# A fitted model's guesses for materials that may not exist

According to ML-r2SCAN+U, monoclinic KCe4FeBO9 (space group C2) has an effective mass of electrons of 7 mₑ.
According to ML-r2SCAN with HSE06 band edges, the HfN–Ge(111) interface (remark: this method failed a lab check) has a barrier height Φ_Bn of 0.6 eV.
According to ML-r2SCAN+rVV10, 75.1SiO2–9.2Y2O3–6.4Na2O–9.2CaO glass (mol%) (remark: a learned potential made the glass) has an energy of formation ΔE_f of -3.1 eV per atom.
At the ML-r2SCAN meta-GGA level, a ZrN electrode on amorphous SiO2 (remark: a learned potential made the glass; this method failed a lab check) shows an effective work function (EWF) of 3.3 eV.